Estimated by a model fitted to DFT

ML-HSE06 hybrid DFT run on diamond cubic Si, Ge_Si-Mn_i finished: binding energy (positive if they attract) (Ge_Si(0) + Mn_i(+2) → Ge_Si–Mn_i(+2)) = -0.01 eV